stack with a mixed oxide of polonium (75%) and magnesium (25%) between amorphous SiO2 and amorphous HfO2 by ML-DFT (r2SCAN) (remark: a learned potential made the glass; this method failed a lab check; the HfO2 is largely crystalline) -> Vt shift -0.782 V
stack with a mixed oxide of carbon (50%) and titanium (50%) between amorphous SiO2 and amorphous HfO2 by ML-DFT (r2SCAN) (remark: a learned potential made the glass; this method failed a lab check; the HfO2 is largely crystalline) -> Vt shift -0.274 V
stack with a mixed oxide of carbon (50%) and tungsten (50%) between amorphous SiO2 and amorphous HfO2 by ML-DFT (r2SCAN) (remark: a learned potential made the glass; this method failed a lab check; the HfO2 is largely crystalline) -> Vt shift -0.342 V
stack with a mixed oxide of yttrium (75%) and thorium (25%) between amorphous SiO2 and amorphous HfO2 by ML-DFT (r2SCAN) (remark: a learned potential made the glass; this method failed a lab check; the HfO2 is largely crystalline) -> Vt shift -0.380 V
amorphous SiO2/HfO2 with an oxide layer of Sn, at 3.6×10¹⁴ cations/cm² by ML-DFT (r2SCAN) (remark: a learned potential made the glass; this method failed a lab check; the HfO2 is largely crystalline) -> Vt shift -0.016 V
stack with a mixed oxide of thorium (75%) and scandium (25%) between amorphous SiO2 and amorphous HfO2 by ML-DFT (r2SCAN) (remark: a learned potential made the glass; this method failed a lab check; the HfO2 is largely crystalline) -> Vt shift -0.336 V
stack with a mixed oxide of promethium (75%) and magnesium (25%) between amorphous SiO2 and amorphous HfO2 by ML-DFT (r2SCAN) (remark: a learned potential made the glass; this method failed a lab check; the HfO2 is largely crystalline) -> Vt shift -0.521 V
stack with a mixed oxide of boron (75%) and molybdenum (25%) between amorphous SiO2 and amorphous HfO2 by ML-DFT (r2SCAN) (remark: a learned potential made the glass; this method failed a lab check; the HfO2 is largely crystalline) -> Vt shift -0.197 V
stack with a mixed oxide of indium (50%) and scandium (50%) between amorphous SiO2 and amorphous HfO2 by ML-DFT (r2SCAN) (remark: a learned potential made the glass; this method failed a lab check; the HfO2 is largely crystalline) -> Vt shift -0.121 V
a-SiO2/a-HfO2 (U oxide layer, 10.9×10¹⁴ cations cm⁻²) by ML-DFT (r2SCAN) (remark: a learned potential made the glass; this method failed a lab check; the HfO2 is largely crystalline) -> Vt shift -0.257 V
stack with a mixed oxide of cesium (75%) and yttrium (25%) between amorphous SiO2 and amorphous HfO2 by ML-DFT (r2SCAN) (remark: a learned potential made the glass; this method failed a lab check; the HfO2 is largely crystalline) -> Vt shift -1.790 V
stack with a mixed oxide of cerium (75%) and indium (25%) between amorphous SiO2 and amorphous HfO2 by ML-DFT (r2SCAN) (remark: a learned potential made the glass; this method failed a lab check; the HfO2 is largely crystalline) -> Vt shift -0.422 V
a-SiO2/a-HfO2 (Tm oxide layer, 10.9×10¹⁴ cations cm⁻²) by ML-DFT (r2SCAN) (remark: a learned potential made the glass; this method failed a lab check; the HfO2 is largely crystalline) -> Vt shift -0.244 V
amorphous SiO2/HfO2 with an oxide layer of 50% Ca and 50% Pr by ML-DFT (r2SCAN) (remark: a learned potential made the glass; this method failed a lab check; the HfO2 is largely crystalline) -> Vt shift -0.777 V
stack with a mixed oxide of terbium (50%) and praseodymium (50%) between amorphous SiO2 and amorphous HfO2 by ML-DFT (r2SCAN) (remark: a learned potential made the glass; this method failed a lab check; the HfO2 is largely crystalline) -> Vt shift -0.525 V
stack with a mixed oxide of boron (50%) and tin (50%) between amorphous SiO2 and amorphous HfO2 by ML-DFT (r2SCAN) (remark: a learned potential made the glass; this method failed a lab check; the HfO2 is largely crystalline) -> Vt shift -0.084 V
stack with a mixed oxide of actinium (50%) and ytterbium (50%) between amorphous SiO2 and amorphous HfO2 by ML-DFT (r2SCAN) (remark: a learned potential made the glass; this method failed a lab check; the HfO2 is largely crystalline) -> Vt shift -0.468 V
stack with a mixed oxide of samarium (50%) and strontium (50%) between amorphous SiO2 and amorphous HfO2 by ML-DFT (r2SCAN) (remark: a learned potential made the glass; this method failed a lab check; the HfO2 is largely crystalline) -> Vt shift -0.892 V
amorphous SiO2/HfO2 gate stack with 3.6×10¹⁴ cations/cm² in its 50% W–50% Yb oxide dipole layer by ML-DFT (r2SCAN) (remark: a learned potential made the glass; this method failed a lab check; the HfO2 is largely crystalline) -> Vt shift -0.102 V
stack with a mixed oxide of lutetium (75%) and tantalum (25%) between amorphous SiO2 and amorphous HfO2 by ML-DFT (r2SCAN) (remark: a learned potential made the glass; this method failed a lab check; the HfO2 is largely crystalline) -> Vt shift -0.140 V
stack with a mixed oxide of titanium (75%) and lutetium (25%) between amorphous SiO2 and amorphous HfO2 by ML-DFT (r2SCAN) (remark: a learned potential made the glass; this method failed a lab check; the HfO2 is largely crystalline) -> Vt shift -0.063 V
stack with a mixed oxide of dysprosium (50%) and molybdenum (50%) between amorphous SiO2 and amorphous HfO2 by ML-DFT (r2SCAN) (remark: a learned potential made the glass; this method failed a lab check; the HfO2 is largely crystalline) -> Vt shift -0.237 V
amorphous SiO2/HfO2 with an oxide layer of 75% W and 25% Ti by ML-DFT (r2SCAN) (remark: a learned potential made the glass; this method failed a lab check; the HfO2 is largely crystalline) -> Vt shift -0.191 V
amorphous SiO2/HfO2 with an oxide layer of 50% Tc and 50% Zr by ML-DFT (r2SCAN) (remark: a learned potential made the glass; this method failed a lab check; the HfO2 is largely crystalline) -> Vt shift -0.204 V